Estimated by a model fitted to DFT

[ML-r2SCAN+rVV10] I-43d Cu15Si4(110) on Fm-3m KH(110) (remark: this method failed a lab check: work of separation): work of separation = 1.1 J/m²
[ML-r2SCAN+rVV10] film of cubic Mo3Si(100) on cubic OsSi(100) (remark: this method failed a lab check: work of separation): work of separation = 5.4 J/m²
[ML-r2SCAN+rVV10] film of fcc Th(111) on cubic HfO2(111) (remark: this method failed a lab check: work of separation): work of separation = 1.9 J/m²
[ML-r2SCAN+rVV10] film of hexagonal Ti(0001) on orthorhombic Ni3B(010): work of separation = 5.9 J/m²
[ML-r2SCAN+rVV10] film of cubic GeTe(100) on cubic Rb2Se(111): work of separation = 0.2 J/m²
[ML-r2SCAN+rVV10] film of rhombohedral KErTe2(0001) on trigonal CaCd2As2(0001): work of separation = 0.4 J/m²
[ML-r2SCAN+rVV10] film of hexagonal Ta2AlC(0001) on tetragonal Cu2ZnSnSe4(100) (remark: this method failed a lab check: work of separation): work of separation = 3 J/m²
[ML-r2SCAN+rVV10] film of tetragonal TaO2(100) on cubic CoSi2(111): work of separation = 1.4 J/m²